W21Te8 (space group I4/m), W and Te on each other's sites, charge: 0 by ML-r²SCAN => defect formation energy E_form of a closely spaced antisite pair 3.38 eV
MgSn (space group P6₃/mmc), paired Mg-on-Sn and Sn-on-Mg antisites, charge: 0 by ML-r²SCAN => defect formation energy E_form of a closely spaced antisite pair 1.12 eV
copper(II) cyanamide (CuCN₂) (space group R3̄m), paired C-on-N and N-on-C antisites, charge: 0 by ML-r²SCAN => defect formation energy E_form of a closely spaced antisite pair 1.92 eV
Hf₆Zn₄Bi₄B₉PC₂ (space group Fmmm), paired Bi-on-Zn and Zn-on-Bi antisites, charge: 0 by ML-r²SCAN => defect formation energy E_form of a closely spaced antisite pair 2.71 eV
Rb₃Cu₇O₅ (space group P6̄2c), paired Rb-on-Cu and Cu-on-Rb antisites, charge: 0 by ML-r²SCAN+U => defect formation energy E_form of a closely spaced antisite pair 1.87 eV
Lu2TeS4 (space group I4/m), Lu and Te on each other's sites, charge: 0 by ML-r²SCAN+rVV10 => defect formation energy E_form of a closely spaced antisite pair 2.65 eV
iron monosulfide (FeS) (space group P4₂/mmc), paired Fe-on-S and S-on-Fe antisites, charge: 0 by ML-r²SCAN => defect formation energy E_form of a closely spaced antisite pair 6.27 eV
BaLa₂CuPd₂ (space group I4mm), paired Cu-on-Pd and Pd-on-Cu antisites, charge: 0 by ML-r²SCAN => defect formation energy E_form of a closely spaced antisite pair 0.04 eV